Estimates for ideal, clean interfaces

Ti2InN (0001) [P63/mmc] deposited on CaI2 (0001) [P-3m1]
functional: ML-estimated r²SCAN+rVV10
remark: this method failed a lab check: work of separation
W_sep: 0.32 J m⁻²

R-3m Sb(0001) on I4/mcm Ta2Ni(110)
functional: ML-estimated r²SCAN+rVV10
W_sep: 2.96 J m⁻²

Pm-3m MgAu(100) on Pna21 MgSiN2(010)
functional: ML-estimated r²SCAN+rVV10
remark: this method failed a lab check: work of separation
W_sep: 1.59 J m⁻²

AuSn (10-11) [P63/mmc] deposited on RbCl (100) [Fm-3m]
functional: ML-estimated r²SCAN+rVV10
remark: this method failed a lab check: work of separation
W_sep: 0.4 J m⁻²

ScPt3 (110) [Pm-3m] deposited on TiNiSn (110) [F-43m]
functional: ML-estimated r²SCAN+rVV10
remark: this method failed a lab check: work of separation
W_sep: 4.37 J m⁻²

CsCuO (010) [Cmcm] deposited on InI (010) [Cmcm]
functional: ML-estimated r²SCAN+rVV10
W_sep: 0.48 J m⁻²

TaRu (101) [P4/mmm] deposited on CuGaO2 (01-12) [R-3m]
functional: ML-estimated r²SCAN+rVV10
remark: this method failed a lab check: work of separation
W_sep: 2.24 J m⁻²

CuPd (110)/Ti-terminated Ti3SiC2 (0001)
functional: ML-estimated r²SCAN+rVV10
remark: this method has passed no lab check, and failed one on pairs that react
W_sep: 4.73 J m⁻²

Ni (100) [Fm-3m] deposited on CaO2H2 (0001) [P-3m1]
functional: ML-estimated r²SCAN+rVV10
remark: this method failed a lab check: work of separation
W_sep: 0.44 J m⁻²

HfTe2 (0001) [P-3m1] deposited on Ba4Ta2O9 (0001) [P63/m]
functional: ML-estimated r²SCAN+rVV10
remark: this method failed a lab check: work of separation
W_sep: 0.32 J m⁻²

P4/mmm TiAl(001) on Cmc21 Si2N2O(100)
functional: ML-estimated r²SCAN+rVV10
remark: this method failed a lab check: work of separation
W_sep: 3.84 J m⁻²

Ir(111) on Mo2C(111) (ζ-Fe2N structure)
functional: ML-estimated r²SCAN+rVV10
remark: this method has passed no lab check, and failed one on pairs that react
W_sep: 4.17 J m⁻²

Pt (111)/Ca-terminated CaTiO3 (010)
functional: ML-estimated r²SCAN+rVV10
remark: this method failed a lab check: a work of adhesion's change between two substrates
W_sep: 1.27 J m⁻²

Rh(001) on TiSi(110) (FeB structure)
functional: ML-estimated r²SCAN+rVV10
remark: this method has passed no lab check, and failed one on pairs that react
W_sep: 4.77 J m⁻²

NbC (100) [Fm-3m] deposited on Mo (100) [Im-3m]
functional: ML-estimated r²SCAN+rVV10
W_sep: 5.6 J m⁻²

PaIr3 (100) [Pm-3m] deposited on Ba2ZnO3 (001) [C2/c]
functional: ML-estimated r²SCAN+rVV10
remark: this method failed a lab check: work of separation
W_sep: 1.95 J m⁻²

Fm-3m Rh2P(111) on R-3m Bi(01-12)
functional: ML-estimated r²SCAN+rVV10
W_sep: 1.76 J m⁻²

P63/mmc Ru2B3(10-12) on Pm-3m TbZn(110)
functional: ML-estimated r²SCAN+rVV10
W_sep: 3.65 J m⁻²

HfB12 (100) [Fm-3m] deposited on K2PtS2 (001) [Immm]
functional: ML-estimated r²SCAN+rVV10
remark: this method failed a lab check: work of separation
W_sep: 0.46 J m⁻²

AlTi4N3 (0001) [P63/mmc] deposited on SrHg (100) [Pm-3m]
functional: ML-estimated r²SCAN+rVV10
W_sep: 2.61 J m⁻²

BaAg5 (0001) [P6/mmm] deposited on RbI (110) [Fm-3m]
functional: ML-estimated r²SCAN+rVV10
remark: this method failed a lab check: work of separation
W_sep: 0.42 J m⁻²

Cmcm ScGe(001) on P4/mmm TiAl(001)
functional: ML-estimated r²SCAN+rVV10
W_sep: 3.33 J m⁻²

Pd (111)/TaC (110)
functional: ML-estimated r²SCAN+rVV10
remark: this method has passed no lab check, and failed one on pairs that react
W_sep: 4.47 J m⁻²

NbSi2 (0001) [P6222] deposited on InP (111)B [F-43m]
functional: ML-estimated r²SCAN+rVV10
remark: this method failed a lab check: work of separation
W_sep: 2 J m⁻²

KNdTe2 (10-14) [R-3m] deposited on CdTe (110) [F-43m]
functional: ML-estimated r²SCAN+rVV10
W_sep: 0.41 J m⁻²

TaB (010) [Cmcm] deposited on Nb3S4 (10-10) [P63/m]
functional: ML-estimated r²SCAN+rVV10
W_sep: 3.12 J m⁻²

CuTe (001) [Pmmn] deposited on SrCN2 (11-20) [R-3m]
functional: ML-estimated r²SCAN+rVV10
remark: this method failed a lab check: work of separation
W_sep: 0.33 J m⁻²

PbBr2 (001) [Pnma] deposited on SmSI (0001) [R-3m]
functional: ML-estimated r²SCAN+rVV10
W_sep: 0.26 J m⁻²

ZrNi3 (0001) [P63/mmc] deposited on YNi2 (111) [Fd-3m]
functional: ML-estimated r²SCAN+rVV10
W_sep: 4.03 J m⁻²

Ta2Ni (110) [I4/mcm] deposited on CdSe (0001)A [P63mc]
functional: ML-estimated r²SCAN+rVV10
remark: this method failed a lab check: work of separation
W_sep: 2.76 J m⁻²

Cu (001)/Bi2O3 (010)
functional: ML-estimated r²SCAN+rVV10
remark: this method failed a lab check: a work of adhesion's change between two substrates
W_sep: 0.93 J m⁻²

Nb4O5 (101) [P42/nmc] deposited on K2PtCl4 (100) [P4/mmm]
functional: ML-estimated r²SCAN+rVV10
remark: this method failed a lab check: work of separation
W_sep: 1.01 J m⁻²